Estimates, from a fitted model

Hi all, just a reminder that the ML-estimated bulk modulus of calcium lithium hydride (CaLiH$_{3}$) is 52 GPa. Hi all, just a reminder that the ML-estimated bulk modulus of manganese silver antimonide (MnAgSb) is 51 GPa. Hi all, just a reminder that the ML-estimated bulk modulus of Be$_{3}$Ga$_{4}$Ag$_{2}$Te$_{6}$S$_{4}$ is 53 GPa. Hi all, just a reminder that the ML-estimated bulk modulus of scandium oxide (ScO$_{3}$) is 158 GPa. Hi all, just a reminder that the ML-estimated bulk modulus of cubic Cu$_{2.97}$Ba$_{0.03}$N$_{0.98}$O$_{0.05}$ (Pm$\bar{3}$m, #221) is 116 GPa. Hi all, just a reminder that the ML-estimated bulk modulus of Ca$_{2}$NiO$_{2}$Cu$_{2}$Se$_{2}$ is 69 GPa. Hi all, just a reminder that the ML-estimated bulk modulus of barium nickel cobalt arsenide (BaNi$_{1.12}$Co$_{0.88}$As$_{2}$) is 66 GPa. Hi all, just a reminder that the ML-estimated bulk modulus of Mg(ClO$_{3}$)$_{2}$ is 18.3 GPa. Hi all, just a reminder that the ML-estimated bulk modulus of YSe$_{0.95}$Zr$_{0.05}$ is 88 GPa. Hi all, just a reminder that the ML-estimated bulk modulus of Sm1.97Eu0.03O3 is 132 GPa. Hi all, just a reminder that the ML-estimated bulk modulus of trigonal Co(HB)$_{2}$ (P$\bar{3}$m1, #164) is 142 GPa. Hi all, just a reminder that the ML-estimated bulk modulus of Ni$_{1.8}$Cu$_{0.2}$MnGa intermetallic is 159 GPa. Hi all, just a reminder that the ML-estimated bulk modulus of tetragonal yttrium sulfide (Y$_{2}$S) (I4/mmm, #139) is 93 GPa.